Formula	Space group	Theory	Result
Nb3Cu2Ir	P4/mmm	ML-r²SCAN	longitudinal wave velocity 5.13 km s⁻¹
HfRhNiGa	F-43m	ML-r²SCAN	wavelength of the dip in reflectivity 592 nm
Fe8Ru	I4/mmm	ML-r²SCAN	saturation magnetization 2.367 T
CaZn2Sb2	P-3m1	ML-r²SCAN+rVV10	ε2^inter(3 eV) 21.9
Li4NpMn2Co6TeO6	R3	ML-r²SCAN+U	magnon band width 145 meV
Si3Sn4Se10S	Cccm	ML-r²SCAN+rVV10	universal anisotropy index A^U 1.43
Pt3Al	Imm2	ML-r²SCAN	ε2^inter(5 eV) 6.74
ScNd2MoO6	C2/c	ML-r²SCAN+U	ν 0.311